Surrogate-model predictions

Compound & Theory & Remark & Work of separation W_sep [J/m2] \\
\hline
P6/mmm AlB2(0001)/Pnma LaBO3(101) & ML-r2SCAN+rVV10 & this method failed a lab check: work of separation & 0.84 \\
Fm-3m LaMg3(111)/P63/mmc LiO(0001) & ML-r2SCAN+rVV10 & this method failed a lab check: work of separation & 6.26 \\
P4/nmm TaMoN(001)/P42/mnm IrO2(110) & ML-r2SCAN+rVV10 & - & 3.43 \\
Pnma Cr3C2(100)/Pnma LaLuO3(100) & ML-r2SCAN+rVV10 & this method failed a lab check: work of separation & 2.12 \\
P6/mmm ZrB2(0001)/Fm-3m PbF2(111) & ML-r2SCAN+rVV10 & this method failed a lab check: work of separation & 2.28 \\
I41/a SrWO4(101) on R-3m GaGeTe(0001) & ML-r2SCAN+rVV10 & - & 0.3 \\
I-4 ZnGa2Te4(100)/C2/m Ga4GeO8(001) & ML-r2SCAN+rVV10 & - & 0.26 \\
Pm-3m YPt3(100)/Pm-3m TmMg(110) & ML-r2SCAN+rVV10 & - & 4.4 \\
Os(0001) on a ZrO2(110) (polar orthorhombic hafnia type) substrate & ML-r2SCAN+rVV10 & this method failed a lab check: a work of adhesion's change between two substrates & 1.97 \\
Pm-3m CuAu3(110)/P4132 Ta3Al2C(110) & ML-r2SCAN+rVV10 & - & 4.1 \\
P63/mmc NiAs(10-10)/Pm-3m RbCaF3(110) & ML-r2SCAN+rVV10 & this method failed a lab check: work of separation & 0.37 \\
P63/mmc Ti(0001) on Fm-3m SrCl2(111) & ML-r2SCAN+rVV10 & this method failed a lab check: work of separation & 0.63 \\
F-43m SiGe(110)/Fm-3m Na2O(110) & ML-r2SCAN+rVV10 & - & 2.01 \\
Fd-3m YNi2(110)/I4/mmm In(101) & ML-r2SCAN+rVV10 & - & 2.63 \\
P41212 Ti5Si4(001) on Fm-3m Ca(111) & ML-r2SCAN+rVV10 & - & 2 \\
Ba(110) on a δ-MoN-structured MoN(0001) substrate & ML-r2SCAN+rVV10 & this method has passed no lab check, and failed one on pairs that react & 2.67 \\